Approximate values from a learned model for materials that may not exist (not calculations):

With ML-r2SCAN meta-GGA, we obtain for Ba6Cd3O (Cmc21) an E_f of -0.7 eV per atom.